Learned estimates of DFT results for possibly hypothetical materials (not first-principles results)

When GaZn2Ti5 (210) (P4/mmm) is calculated with ML-r2SCAN, the E_surf is 2.02 J/m2. When BL Ta2SeTe2 is calculated with ML-r2SCAN+rVV10 (remark: this method failed a lab check), the W_sep is 0.356 J/m2. We ran ML-r2SCAN on a neutral vacant O site (Va_O) in monoclinic La2SiO5 (at the O-rich extreme) and found that its energy of formation is 6.00 eV. When Ga6BaO10 (P-6) is calculated with ML-r2SCAN+U, the predicted VBM–CBM gap is 3.34 eV. We ran ML-r2SCAN+rVV10 on Y3Tb2Te6 (20-1) (C2/m) and found that its electron work function is 3.33 eV. We ran ML-r2SCAN+rVV10 with HSE06 band edges on monoclinic ScNbO4(110) covered by NaCl-type KI(110) and found that its valence band lineup (film measured from the substrate) is 1.70 eV. When the junction between β-(In0.25Ga0.75)2O3 and β-(Al0.75Ga0.25)2O3 (substrate: β-Al1.25In0.25Ga0.5O3(−201)) is calculated with an ML model of a dielectric-dependent hybrid with spin–orbit coupling (remark: this method failed a lab check), the conduction band lineup (second layer measured from the first layer) is 1.47 eV. We ran ML-r2SCAN on Co7TiSmBa7Ge22 (I4mm) and found that its ħω_p is 2.24 eV.